Approximate values: calculated results with some random noise added.

The predicted transition level above valence band (0/-2) for F on O's site next to N on O's site in Si2N2O (Cmc21) (remark: F_O–N_O(-2) has rearranged away from the named sites), using approximate PBE0, is about 5.04 eV.
Within the approximate HSE06 approximation, the binding energy (positive if they attract) (between neutral defects) for the O–B complex ($\mathrm{O_{N}}$–$\mathrm{B_{Ga}}$) in GaN (gallium mononitride) takes the value about 0.61 eV.
Question: For GdNbO$_4$(110) on BiTaO$_4$(100), what is the work of separation in approximate r²SCAN+rVV10? Answer: 1.3 J/m².
If you need the valence offset (film less substrate) for a Pb$_3$O$_4$(100)/SiGe(110) stack, approximate r²SCAN+rVV10 with HSE06 band edges gives -1.47 eV.
For reference, the approximate HSE06 transition level below conduction band (+2/+1) for the vacancy–Si complex ($\mathrm{V_{Al}}$–$\mathrm{Si_{Al}}$) in rhombohedral perovskite lanthanum aluminium oxide (remark: the host may rearrange around Si_Al–v_Al(+2); the host may rearrange around Si_Al–v_Al(+1)) is 4.73 eV.
With the approximate r²SCAN+rVV10 with HSE06 band edges functional, the electron barrier from the lower sheet into the upper for In2Se3-tet on ZrNI works out to 0.33 eV.
Evaluating the binding energy (positive if they attract) (between neutral defects) for the P–Al complex ($\mathrm{P_{Si}}$–$\mathrm{Al_{Si}}$) in zircon-type ZrSiO$_4$ with approximate HSE06 gives 6.19 eV.
In the case of the Ta–Sc complex ($\mathrm{Ta_{Hf}}$–$\mathrm{Sc_{Hf}}$) in ferroelectric orthorhombic hafnium(IV) oxide, the metastable transition level below conduction band (-2/-3) from approximate HSE06 is about 0.53 eV.
Approximate r²SCAN+rVV10 with HSE06 band edges puts the hole barrier for a TiAl(101) contact on Cs$_2$ZrCl$_6$(111) (remark: this method failed a lab check: a barrier's change between two metals on one substrate) at 4.4 eV.
Approximate HSE06 energy relative to the main interface site (in place of Ge, in the interior of Ge) for In in place of Ge or Si at the interface of Ge on Si(111) (1.95×10¹⁴ per cm²): -0.04 eV.
The metastable transition level above valence band (+3/+2) obtained with approximate HSE06 for the O–Cl complex ($\mathrm{O_{i}}$–$\mathrm{Cl_{O}}$) in monoclinic zirconium(IV) oxide (remark: Cl_O–O_i(+3) has rearranged away from the named sites) is about 1.6 eV.
Density functional theory with approximate HSE06 puts the metastable transition level below conduction band (+2/+1) for the Ta–C complex ($\mathrm{Ta_{Hf}}$–$\mathrm{C_{O}}$) in orthorhombic HfO$_2$ (hafnium(IV) oxide) (#29) at about 3.4 eV.
Our approximate r²SCAN (VASP, relaxed, force limit: 0.01) estimate of the segregation energy from the bulk for an amorphous Ti$_{0.50}$Si$_{0.50}$ contact on Si (sample 1) with As in place of the Si atom at site 8 in the film (adjacent to 7 Ti and 1 Si) is -1.1 eV.
With exchange and correlation described by approximate HSE06, the binding energy (positive if they attract) (between neutral defects) for the vacancy–vacancy complex ($\mathrm{V_{O}}$–$\mathrm{V_{O}}$) in MgO (magnesium monoxide) is about 0.32 eV.
